* NbSb2 (space group R3m), Sb migration by the interstitial mechanism, path: the easiest: ML-r²SCAN+rVV10 on a learned potential's paths barrier height for migration 0.3 eV
* Sb(0001) contact to SnO monolayer: ML-r²SCAN+rVV10 with HSE06 band edges (remark: this method failed a lab check) Φ_Bn 1.9 eV
* In0.6875Ga0.3125As/In0.3125Al0.6875As on InAs(001): ML-HSE06 with spin–orbit coupling (remark: this method failed a lab check) valence band lineup (In0.6875Ga0.3125As measured from In0.3125Al0.6875As) 0.2 eV
* Ti3SiO8 (10-11) (space group P3221): ML-r²SCAN VBM depth below vacuum 8.0 eV
* melt-quenched amorphous Al–Y–O–N (26.1 at.% Al, 22.2 at.% Y, 10.3 at.% O and 41.4 at.% N): ML-r²SCAN (remark: a learned potential made the glass) static dielectric constant 16
* film of HfGa2 on InGaAs2(001): ML-r²SCAN interface energy 0.7 J m⁻²
* melt-quenched amorphous Si–La–O–N (32.2 at.% Si, 4 at.% La, 51.1 at.% O and 12.8 at.% N): ML-HSE (remark: a learned potential made the glass) predicted E_g including tail states 4.7 eV
* Be3Si/amorphous ZrO2 gate stack: ML-r²SCAN (remark: a learned potential made the glass; this method failed a lab check) EWF 3.6 eV
* CuGaSeS (space group I212121), N on Se's site: ML-r²SCAN with HSE06 band edges (remark: further charges may be stable) E(-/0) - E_VBM 0.2 eV
* Ca2Mg5Be3Pt5O20 (space group P1): ML-HSE electronic part of the relative permittivity (ε_el) 4.5
* Li6IrO6 (2-1-13) (space group R-3), from the bulk band edges: ML-r²SCAN VBM depth below vacuum 5.2 eV
* melt-quenched amorphous Sn13.5Si11.9W6O68.7: ML-r²SCAN (remark: a learned potential made the glass) static dielectric constant 8